| compound | symmetry | theory | remark | predicted band gap [eV] |
|---|---|---|---|---|
| Nb2CuAg4Te8As | Cmc21 | ML-HSE06 hybrid DFT | - | 0.63 |
| Na2HgSiS4 | No. 7 | ML-GW (G0W0@HSE06) | - | 4.06 |
| Rb2SnCl4F2 | No. 12 | ML-HSE06 hybrid DFT | - | 4.74 |
| Ba3Ge3S10 | No. 8 | ML-HSE06 hybrid DFT | - | 3.13 |
| Ge9Bi6SbTe2As18 | No. 1 | ML-HSE06 hybrid DFT | - | 0.05 |
| MgCd2As2O8 | No. 123 | ML-DD-r²SCANH with spin-orbit coupling | - | 5.19 |
| SiTe2Mo2SeN3 | No. 194 | ML-HSE06 hybrid DFT | - | 0.16 |
| Y3Sc2Al3O12 garnet | - | ML-DD-r²SCANH with spin-orbit coupling | - | 7.50 |
| Sc2Ru3Ge2 | No. 167 | ML-HSE06 hybrid DFT | - | 0.00 |
| LaAmO4 | No. 166 | ML-HSE06 hybrid DFT | - | 2.22 |
| Na2SrHo3V4O15 | No. 57 | ML-HSE06 hybrid DFT | 4f levels left out | 1.79 |
| YMn4Se8 | No. 166 | ML-HSE06 hybrid DFT | - | 0.00 |
| SrAl2C2 | No. 164 | ML-HSEsol | - | 1.22 |
| AgNi3Co4O12 | No. 204 | ML-HSE06 hybrid DFT | - | 0.00 |
| PbPdPtF6 | No. 102 | ML-HSE06 hybrid DFT | - | 3.02 |
| SrScRhS4 | Pnma | ML-evGW0 | - | 1.82 |